Estimated by a model fitted to DFT

- Si, Ge<sub>Si</sub>-Ni<sub>i</sub> pair: ML-estimated DFT-HSE06 association energy (positive if bound) for neutral pair from neutral constituents -0.07 eV
- bixbyite In2O3 (space group Ia-3), Hf on In's site next to Si on O's site: ML-predicted DFT-HSE06 association energy (positive if bound) for Fermi level in the middle of the gap -1.33 eV
- quartz (SiO<sub>2</sub>) (space group P3<sub>2</sub>21, trigonal), Ge<sub>Si</sub>-Sr<sub>Si</sub> pair: ML-estimated DFT-HSE06 association energy (positive if bound) for Ge<sub>Si</sub><sup>0</sup> + Sr<sub>Si</sub><sup>2+</sup> ⇌ (Ge<sub>Si</sub>–Sr<sub>Si</sub>)<sup>2+</sup> 0.29 eV
- β-Si<sub>3</sub>N<sub>4</sub>, Ga<sub>Si</sub>-Li<sub>i</sub> pair: ML-predicted DFT-HSE06 association energy (positive if bound) for Ga<sub>Si</sub><sup>1-</sup> + Li<sub>i</sub><sup>1+</sup> ⇌ (Ga<sub>Si</sub>–Li<sub>i</sub>)<sup>0</sup> 0.81 eV
- MgO (space group Fm-3m), Ge on Mg's site next to interstitial Ni: ML-estimated DFT-HSE06 association energy (positive if bound) for Ge<sub>Mg</sub><sup>2-</sup> + Ni<sub>i</sub><sup>0</sup> ⇌ (Ge<sub>Mg</sub>–Ni<sub>i</sub>)<sup>2-</sup> 1.31 eV
- α-CaF<sub>2</sub>, S<sub>F</sub>-Se<sub>F</sub> pair: ML-predicted DFT-HSE06 association energy (positive if bound) for S<sub>F</sub><sup>3+</sup> + Se<sub>F</sub><sup>1+</sup> ⇌ (S<sub>F</sub>–Se<sub>F</sub>)<sup>4+</sup> 1.6 eV
- α-Al2O3 (space group R-3c), Li on Al's site next to Sn on Al's site: estimated DFT-HSE06 association energy (positive if bound) for Fermi level at the conduction band minimum -0.57 eV
- ZnO, Li<sub>Zn</sub>-Sr<sub>Zn</sub> pair: ML-DFT-HSE06 association energy (positive if bound) for Li<sub>Zn</sub><sup>1-</sup> + Sr<sub>Zn</sub><sup>0</sup> ⇌ (Li<sub>Zn</sub>–Sr<sub>Zn</sub>)<sup>1-</sup> 0.1 eV
- wurtzite GaN (space group P63mc), W on Ga's site next to a vacancy of N: ML-estimated DFT-HSE06 association energy (positive if bound) for neutral pair from neutral constituents 2.28 eV
- rutile SnO2 (space group P42/mnm), Ge on Sn's site next to Sb on Sn's site: surrogate DFT-HSE06 association energy (positive if bound) for Fermi level in the middle of the gap 0.02 eV
- monoclinic HfO<sub>2</sub> (space group P2<sub>1</sub>/c, monoclinic), Y<sub>Hf</sub>-Li<sub>i</sub> pair: ML-estimated DFT-HSE06 association energy (positive if bound) for Y<sub>Hf</sub><sup>0</sup> + Li<sub>i</sub><sup>1+</sup> ⇌ (Y<sub>Hf</sub>–Li<sub>i</sub>)<sup>1+</sup> 0.13 eV
- CuAu-type InGaAs<sub>2</sub>, C<sub>In</sub>-Ca<sub>In</sub> pair, modeled as an ordered alloy: surrogate DFT-HSE06 association energy (positive if bound) for Fermi level in the middle of the gap 0.59 eV
- zinc-blende GaP (space group F-43m), Re on Ga's site next to Te on P's site: ML-estimated DFT-HSE06 association energy (positive if bound) for Re<sub>Ga</sub><sup>0</sup> + Te<sub>P</sub><sup>1+</sup> ⇌ (Re<sub>Ga</sub>–Te<sub>P</sub>)<sup>1+</sup> 0.38 eV
- zinc-blende ZnS (space group F-43m), Sr on Zn's site next to interstitial Na: ML-predicted DFT-HSE06 association energy (positive if bound) for Fermi level in the middle of the gap 0.16 eV
- HfZrO4 (space group Pc), B on Zr's site next to interstitial Na, an ordered alloy: estimated DFT-HSE06 association energy (positive if bound) for neutral pair from neutral constituents 5.44 eV
- 2H-MoS2 (space group P63/mmc), Cl on S's site next to F on S's site: ML-estimated DFT-HSE06 association energy (positive if bound) for Cl<sub>S</sub><sup>1+</sup> + F<sub>S</sub><sup>1+</sup> ⇌ (Cl<sub>S</sub>–F<sub>S</sub>)<sup>2+</sup> -0.12 eV